Predictions of a model fitted to DFT for materials that may not exist (not calculations).

Y3MgCs2 (P-3m1), (01-14) surface
functional: ML-RPBE
H adsorption energy (RPBE): -0.6 eV

Ga1 P1 Pt5 (30-1) (P21/m, #11)
functional: ML-RPBE
C adsorption energy (RPBE): 2.3 eV

Al2 Ge1 S1 (110) (I-42d, #122)
functional: ML-r2SCAN
ΔE_NH3* (r2SCAN): -1.2 eV

Ag1 Cu1 In3 P1 S5 Ti1 (001) (I-4m2, #119)
functional: an ML model of the study of adsorption in HSE06+D4 (starting from r2SCAN+rVV10's structures)
ΔE_ads of H (HSE06-D4): 0.6 eV

Zn16Ge16Pd5Pt35 (P4/mmm), (001) surface
functional: an ML model of the study of adsorption in HSE06+D4 (starting from r2SCAN's structures)
ΔE_ads of H (HSE06-D4): -0.4 eV

Mn3 Sc1 Si1 (010) (Pm, #6)
functional: ML-RPBE
CO adsorption energy (RPBE): -2.0 eV

Y2AgNiO5 (P3), (0001) surface
functional: ML-r2SCAN
ΔE_NH3* (r2SCAN): -1.3 eV

Cd1 Ga2 Ge1 N4 (010) (Pmn21, #31)
functional: an ML model of the study of adsorption in HSE06+D4 (starting from r2SCAN's structures)
ΔE_ads of S (HSE06-D4): -0.2 eV